CsCl-type HoHg(110)/rhombohedral alumina(0001) interface by ML-r²SCAN+rVV10 with HSE06 band edges (remark: this method failed a lab check; 4f levels left out) => E_c − E_F at the interface 3.10 eV
bcc vanadium(100)/tetragonal Ba3In2O6(001) interface by ML-r²SCAN+rVV10 with HSE06 band edges (remark: this method failed a lab check) => E_c − E_F at the interface -0.43 eV
γ′-Cu3Al(100)/tetragonal zinc germanium arsenide (110) interface by ML-r²SCAN+rVV10 with HSE06 band edges (remark: this method failed a lab check) => E_c − E_F at the interface 0.46 eV
cubic TiW(100) [bcc (100)]/orthorhombic RuGa2(001) interface by ML-r²SCAN+rVV10 with HSE06 band edges (remark: this method failed a lab check) => E_c − E_F at the interface 0.84 eV
cubic SrPd2(100)/cubic cesium auride (110) interface by ML-r²SCAN+rVV10 with HSE06 band edges (remark: this method failed a lab check) => E_c − E_F at the interface -0.01 eV
hexagonal niobium disilicide (0001)/tetragonal lead titanate (100) interface by ML-r²SCAN+rVV10 with HSE06 band edges (remark: this method failed a lab check) => E_c − E_F at the interface 0.48 eV
hexagonal zirconium(10-10)/tetragonal AgYTe2(001) interface by ML-r²SCAN+rVV10 with HSE06 band edges (remark: this method failed a lab check) => E_c − E_F at the interface 0.34 eV
hexagonal titanium(10-10)/tetragonal Zr3GeO8(101) interface by ML-r²SCAN+rVV10 with HSE06 band edges (remark: this method failed a lab check) => E_c − E_F at the interface 1.01 eV
cubic titanium nitride (100)/δ-UO3(110) interface by ML-r²SCAN+rVV10 with HSE06 band edges (remark: this method failed a lab check) => E_c − E_F at the interface 0.43 eV
orthorhombic YGe(010)/indium monoselenide (0001) (P-6m2) interface by ML-r²SCAN+rVV10 with HSE06 band edges (remark: this method failed a lab check) => E_c − E_F at the interface 0.24 eV
C15 YNi2(110)/monoclinic CaGa4O7(100) interface by ML-r²SCAN+rVV10 with HSE06 band edges (remark: this method failed a lab check) => E_c − E_F at the interface 0.30 eV
Pm-3m RuAl(100) on F-43m ZrCoBi(110) by ML-r²SCAN+rVV10 with HSE06 band edges (remark: this method failed a lab check) => E_c − E_F at the interface 0.56 eV
tetragonal Sr2Nb5O9(001)/orthorhombic copper antimony disulfide (001) interface by ML-r²SCAN+rVV10 with HSE06 band edges (remark: this method failed a lab check) => E_c − E_F at the interface 0.44 eV
C2/c Cu6Sn5(110) on P63mc AlN(10-10) by ML-r²SCAN+rVV10 with HSE06 band edges (remark: this method failed a lab check) => E_c − E_F at the interface 2.89 eV
β-WP2(010)/orthorhombic aluminum titanate (010) interface by ML-r²SCAN+rVV10 with HSE06 band edges (remark: this method failed a lab check) => E_c − E_F at the interface 0.64 eV
Fd-3m TiW(100) [bcc (100)] on R-3 ZnGeO3(0001) by ML-r²SCAN+rVV10 with HSE06 band edges (remark: this method failed a lab check) => E_c − E_F at the interface 0.15 eV
P-3m1 Ta2C(0001) on P63/mmc BaAgSb(10-10) by ML-r²SCAN+rVV10 with HSE06 band edges (remark: this method failed a lab check) => E_c − E_F at the interface 0.57 eV
Fm-3m HfC(100) on I-42d CaGeN2(110) by ML-r²SCAN+rVV10 with HSE06 band edges (remark: this method failed a lab check) => E_c − E_F at the interface 2.39 eV
body-centered tetragonal indium(101)/antifluorite sodium telluride (111) interface by ML-r²SCAN+rVV10 with HSE06 band edges (remark: this method failed a lab check) => E_c − E_F at the interface 0.95 eV
hcp thallium(0001)/perovskite praseodymium scandate (001) interface by ML-r²SCAN+rVV10 with HSE06 band edges (remark: this method failed a lab check; 4f levels left out) => E_c − E_F at the interface 2.73 eV
monoclinic CuAl(10-1)/cubic calcium sulfide (100) interface by ML-r²SCAN+rVV10 with HSE06 band edges (remark: this method failed a lab check) => E_c − E_F at the interface 0.83 eV
L12 CuAu3(100)/cubic MgSe2(100) interface by ML-r²SCAN+rVV10 with HSE06 band edges (remark: this method failed a lab check) => E_c − E_F at the interface 1.63 eV
Pm-3m Cu3Au(100) on I4mm BaSrTi2O6(110) [perovskite (100)] by ML-r²SCAN+rVV10 with HSE06 band edges (remark: this method failed a lab check) => E_c − E_F at the interface 0.15 eV
Fm-3m ScS(100) on I41/a BaAu2O4(112) by ML-r²SCAN+rVV10 with HSE06 band edges (remark: this method failed a lab check) => E_c − E_F at the interface 1.08 eV